Si(110) covered by Fe2B | ML-r2SCAN with HSE06 band edges (remark: this method failed a lab check) | n-type Schottky barrier: 0.46 eV
H-terminated diamond(100) covered by IrTe2 | ML-r2SCAN with HSE06 band edges (remark: this method failed a lab check) | n-type Schottky barrier: 4.91 eV
AlGaAs2(001) covered by Hf2Ga | ML-r2SCAN with HSE06 band edges (remark: this method failed a lab check) | n-type Schottky barrier: 0.81 eV
Mo3Ge on 6H-SiC(000-1) | ML-r2SCAN with HSE06 band edges (remark: this method failed a lab check) | n-type Schottky barrier: 1.26 eV
AlGaN2(10-10) covered by W2B | ML-r2SCAN with HSE06 band edges (remark: this method failed a lab check) | n-type Schottky barrier: 1.55 eV
Zr2Si on AlN(0001) | ML-r2SCAN with HSE06 band edges (remark: this method failed a lab check) | n-type Schottky barrier: 2.48 eV
AlN(000-1) covered by Na | ML-r2SCAN with HSE06 band edges (remark: this method failed a lab check) | n-type Schottky barrier: 3.89 eV
Si(111) covered by TiZn3 | ML-r2SCAN with HSE06 band edges (remark: this method failed a lab check) | n-type Schottky barrier: 0.34 eV
diamond(100) covered by ScRh3 | ML-r2SCAN with HSE06 band edges (remark: this method failed a lab check) | n-type Schottky barrier: 4.19 eV
SiGe(100) covered by AuAl2 | ML-r2SCAN with HSE06 band edges (remark: this method failed a lab check) | n-type Schottky barrier: 0.82 eV
Si(110) covered by Hf5Si3, with Zn segregated at the interface | ML-r2SCAN with HSE06 band edges (remark: this method failed a lab check) | n-type Schottky barrier: 0.40 eV
Mo2N on 4H-SiC(0001) | ML-r2SCAN with HSE06 band edges (remark: this method failed a lab check) | n-type Schottky barrier: 1.46 eV
3C-SiC(110) covered by TiGa3 | ML-r2SCAN with HSE06 band edges (remark: this method failed a lab check) | n-type Schottky barrier: 0.53 eV
InGaP2(110) covered by PtTe2 | ML-r2SCAN with HSE06 band edges (remark: this method failed a lab check) | n-type Schottky barrier: 0.99 eV
YH2 on Si(110) | ML-r2SCAN with HSE06 band edges (remark: this method failed a lab check) | n-type Schottky barrier: 0.32 eV
Ta2Ni on Ge(110) | ML-r2SCAN with HSE06 band edges (remark: this method failed a lab check) | n-type Schottky barrier: 0.56 eV
ZrIr2 on Si(001), with segregated Sb | ML-r2SCAN with HSE06 band edges (remark: this method failed a lab check) | n-type Schottky barrier: 0.41 eV
β-Ga2O3(001) covered by Mo3Si | ML-r2SCAN with HSE06 band edges (remark: this method failed a lab check) | n-type Schottky barrier: 0.39 eV
ScB2 on F-terminated diamond(110) | ML-r2SCAN with HSE06 band edges (remark: this method failed a lab check) | n-type Schottky barrier: 1.44 eV
GaP(100) covered by Nb3Ga2 | ML-r2SCAN with HSE06 band edges (remark: this method failed a lab check) | n-type Schottky barrier: 1.09 eV
AlGaN2(0001) covered by YTe | ML-r2SCAN with HSE06 band edges (remark: this method failed a lab check) | n-type Schottky barrier: 0.86 eV
TiNi on GaP(001) | ML-r2SCAN with HSE06 band edges (remark: this method failed a lab check) | n-type Schottky barrier: 1.04 eV
GaP(110) covered by HfPt3 | ML-r2SCAN with HSE06 band edges (remark: this method failed a lab check) | n-type Schottky barrier: 1.20 eV
Ge(111) covered by TiSb | ML-r2SCAN with HSE06 band edges (remark: this method failed a lab check) | n-type Schottky barrier: 0.49 eV
AlN(000-1) covered by Ti2Ga3 | ML-r2SCAN with HSE06 band edges (remark: this method failed a lab check) | n-type Schottky barrier: 2.36 eV
InGaP2(110) covered by CuS2 | ML-r2SCAN with HSE06 band edges (remark: this method failed a lab check) | n-type Schottky barrier: 0.83 eV
AlN(0001) covered by Gd5Si3 | ML-r2SCAN with HSE06 band edges (remark: this method failed a lab check; 4f levels left out) | n-type Schottky barrier: 2.02 eV
Si(100) covered by TaNi2Ga, with Ga segregated at the interface | ML-r2SCAN with HSE06 band edges (remark: this method failed a lab check) | n-type Schottky barrier: 0.49 eV
O-terminated diamond(100) covered by TiRe | ML-r2SCAN with HSE06 band edges (remark: this method failed a lab check) | n-type Schottky barrier: 3.67 eV
ZnO(10-10) covered by WIr3 | ML-r2SCAN with HSE06 band edges (remark: this method failed a lab check) | n-type Schottky barrier: 0.06 eV
α-Ga2O3(0001) covered by HfSi | ML-r2SCAN with HSE06 band edges (remark: this method failed a lab check) | n-type Schottky barrier: 0.10 eV
GaN(000-1) covered by Ta3B4 | ML-r2SCAN with HSE06 band edges (remark: this method failed a lab check) | n-type Schottky barrier: 0.55 eV